Crystal  Space group  Theory  CIELAB lightness L*
CoPd3  I4/mmm  ML-r2SCAN meta-GGA  85.8
GaCu5NiSn3Pd4  P3  ML-r2SCAN meta-GGA  82.0
ScRh<sub>2</sub>Al  Fmm2  ML-r2SCAN meta-GGA  76.0
La<sub>12</sub>ZrTa<sub>3</sub>Co<sub>2</sub>Os<sub>3</sub>  Cmc2<sub>1</sub>  ML-r2SCAN meta-GGA  80.0
W<sub>4</sub>AlC<sub>2</sub>P  P-6m2  ML-r2SCAN meta-GGA  75.8
YAg<sub>6</sub>Ge<sub>6</sub>  Immm  ML-r2SCAN meta-GGA  84.2
SrLa<sub>4</sub>Pd<sub>5</sub>  P4/mmm  ML-r2SCAN meta-GGA  76.3
TaNb<sub>2</sub>V<sub>2</sub>InS<sub>9</sub>  P312  ML-r²SCAN+rVV10  64.8